Compound & Symmetry & Theory & Volume per atom [Å³ per atom] \\
\hline
Zr$_8$Cu$_{12}$AgSb$_3$ & Pmma, no. 51 & ML-DFT-r2SCAN & 16.7 \\